ML-r²SCAN predicts that Zr2SiBi2As6O24 (R3) has an energy separation ΔE to the next valence band of 0.103 eV.
ML-r²SCAN gives AgBiCr2O8 (R-3) an energy separation ΔE to the next valence band of 0.060 eV.
ML-r²SCAN gives AgYRaO3 (P21/m) an energy separation ΔE to the next valence band of 0.028 eV.
ML-r2SCAN+rVV10 predicts that SiTlI2Br2 (P1) has an energy separation ΔE to the next valence band of 0.236 eV.
ML-r2SCAN+rVV10 gives OSrBr3 (P21/m) an energy separation ΔE to the next valence band of 0.006 eV.
ML-r2SCAN+rVV10 predicts that CdSrRb2P2 (P-4m2) has an energy separation ΔE to the next valence band of 0.002 eV.
ML-r2SCAN+rVV10 predicts that Nb3KFr2H6I9 (P21) has an energy separation ΔE to the next valence band of 0.017 eV.
ML-r2SCAN+rVV10 predicts that Rb3K21I7Br16F (Immm) has an energy separation ΔE to the next valence band of 0.002 eV.
ML-r2SCAN+rVV10 gives C5H4N2O7U (P21/c) an energy separation ΔE to the next valence band of 0.001 eV.
ML-r²SCAN predicts that Zn2GeP2 (P21/c) has an energy separation ΔE to the next valence band of 0.084 eV.
ML-r²SCAN predicts that Sn2HfPbO7 (P2/c) has an energy separation ΔE to the next valence band of 0.139 eV.
ML-r²SCAN predicts that TiSb(PO4)3 (R3c) has an energy separation ΔE to the next valence band of 0.003 eV.
ML-r²SCAN gives Ba3SrSi2Pb2O10 (Cm) an energy separation ΔE to the next valence band of 0.160 eV.
ML-r2SCAN+rVV10 predicts that CaBiO2Cl (P21/m) has an energy separation ΔE to the next valence band of 0.309 eV.
ML-r2SCAN+rVV10 predicts that C19H12N2O2 (C2221) has an energy separation ΔE to the next valence band of 0.002 eV.
ML-r²SCAN predicts that VZrMg4O6 (P21) has an energy separation ΔE to the next valence band of 0.016 eV.